About these data: all values are estimated by a machine-learned model of the named method and are neither calculated nor measured. Some random noise has been added.

Our ML-estimated r2SCAN estimate of the interfacial work of separation for Pd(001) in contact with baddeleyite-type HfO2(111) across an interface containing 10.3 atoms/nm² of H (remark: not checked against measurements) is about 0.5 J m⁻².
The ML-estimated HSE06 prediction for the Eb (neutral pair from neutral constituents, isolated defects minus complex) of a pair made of Cd incorporated on the Si sublattice and a Ru interstitial defect in zinc-blende Si0.5Ge0.5 (chemically ordered alloy) is 1.5 eV.
The ML-estimated HSE06 functional places the binding energy E_b for neutral defects (energy released on pairing) for a B–Al defect pair (B_Ge–Al_i) in zinc-blende Si0.5Ge0.5 (an ordered alloy) at 1.26 eV.
If you need the binding energy of the complex (neutral defects, positive means attraction) for a substitutional Mo atom paired with a substitutional Si atom in Ge, ML-estimated HSE06 gives 0.7 eV.
For the defect in silicon made by adding the Mo_i defect to the vacancy-centred Ga3V cluster, the sequential binding energy (energy with which the preformed neutral cluster holds one further neutral interstitial) at the ML-estimated HSE06 level of theory is 2.0 eV.
ML-estimated r2SCAN+rVV10 predicts the work of adhesion (energy per area to part the interface into relaxed surfaces, leaving the impurity where the energy is lower) for the Cr(110)/TiN(110) interface with Si impurities at 2.6e14 cm⁻² (remark: this method has passed no lab check, and failed one on pairs that react) to be about 3.06 J m⁻².
For the Eb for neutral pair from neutral constituents (isolated defects minus complex) of a vacancy of In next to interstitial Ru in bixbyite In2O3 (Ia-3), ML-estimated HSE06 yields 8.0 eV.
This section concerns Mo3Ge (A15) on Si(111) with one Cr atom in an interstitial position at the interface (remark: an idealized interface), whose dopant segregation energy (positive if the dopant prefers the semiconductor interior to every interface site) in ML-estimated r2SCAN is -1.7 eV.
Using ML-estimated HSE06, we find that the binding energy of the complex for neutral defects (> 0 is attractive) for substitutional arsenic on the oxygen site paired with substitutional phosphorus on the oxygen site in alpha-quartz SiO<sub>2</sub> is 1.3 eV.
For reference, the ML-estimated r2SCAN segregation energy (dopant energy at the best interface site minus that inside the semiconductor) for the B interstitial at the interface that Si(001) forms with PdSn3 (relaxed from COD 1536193) (remark: an idealized interface) is -3.7 eV.
The ML-estimated HSE06 binding energy (drop in energy from two distant neutral defects to one neutral pair) for one O atom adsorbed on the sheet and a single Nb adatom side by side in 1L MoTe2 is 1.25 eV.
